{"compound": "Ti (11-20) contact to 1L SnO", "method": "ML-r2SCAN+rVV10", "work per unit area to rigidly separate the interface [J/m^2]": 3.04}
{"compound": "Ru (11-20) contact to 1L PdSe2", "method": "ML-r2SCAN+rVV10", "work per unit area to rigidly separate the interface [J/m^2]": 5.27}